Rough figures, taken from calculations and perturbed at random

- InGaZnO$_{4}$ (No. 10), fluorine at the oxygen position next to tungsten at the indium position (F$_\text{O}$–W$_\text{In}$), chemically ordered alloy: approximate HSE06 transition level above valence band (+3/+2) 1.98 eV
- GaAs, magnesium at the gallium position next to silicon at the arsenic position (Mg$_\text{Ga}$–Si$_\text{As}$): approximate HSE06 transition level above valence band (0/-1) -0.22 eV
- cubic Sc$_{2}$O$_{3}$ (No. 206), nitrogen at the oxygen position next to silicon at the scandium position (N$_\text{O}$–Si$_\text{Sc}$): approximate HSE06 transition level above valence band (+5/+4) 0.54 eV
- HfZrO$_{4}$ (No. 7), gallium at the hafnium position next to scandium at the hafnium position (Ga$_\text{Hf}$–Sc$_\text{Hf}$), chemically ordered alloy: approximate HSE06 (remark: the host may rearrange around Ga_Hf–Sc_Hf(0)) transition level above valence band (0/-2) 1.12 eV
- α-quartz SiO$_{2}$ (No. 154), sulfur at the oxygen position next to the fluorine interstitial (S$_\text{O}$–F$_\text{i}$): approximate HSE06 (remark: S_O–F_i(+3) can rearrange into a lower defect; S_O–F_i(+3) may not be converged; the host may rearrange around S_O–F_i(+3)) transition level above valence band (+3/+1) 0.27 eV
- m-HfO$_{2}$, niobium at the hafnium position next to scandium at the hafnium position (Nb$_\text{Hf}$–Sc$_\text{Hf}$): approximate HSE06 transition level above valence band (0/-1) 5.12 eV
- antiferrodistortive SrTiO$_{3}$, titanium vacancy next to the hydrogen interstitial (V$_\text{Ti}$–H$_\text{i}$): approximate HSE06 (remark: sensitive to the host's soft mode; the perfect host can distort, which the reference lacks; the host may rearrange around v_Ti–H_i(+1)) transition level above valence band (+1/-3) 0.73 eV
- β-Ga$_{2}$O$_{3}$ (No. 12), fluorine at the oxygen position next to iron at the gallium position (F$_\text{O}$–Fe$_\text{Ga}$): approximate HSE06 transition level above valence band (+1/0) 3.35 eV
- h-BN (No. 194), carbon at the nitrogen position next to a boron vacancy (C$_\text{N}$–V$_\text{B}$): approximate HSE06 (remark: C_N–v_B(-3) may not be converged; C_N–v_B can rearrange into a lower defect) transition level above valence band (-2/-3) 5.45 eV
- wurtzite AlN (P63mc), Y on Al's site next to a vacancy of Al: approximate HSE06 (remark: Y_Al–v_Al(+1) can rearrange into a lower defect; Y_Al–v_Al can rearrange into a lower defect; the host may rearrange around Y_Al–v_Al(+1)) transition level above valence band (+1/0) 1.49 eV
- cubic Y$_{2}$O$_{3}$, fluorine at the oxygen position next to nitrogen at the oxygen position (F$_\text{O}$–N$_\text{O}$): approximate HSE06 (remark: F_O–N_O(+5) may not be converged) transition level above valence band (+5/+3) 0.6 eV
- zincblende BAs, arsenic-on-boron antisite (As$_\text{B}$): approximate HSE06 transition level above valence band (+2/+1) 1.24 eV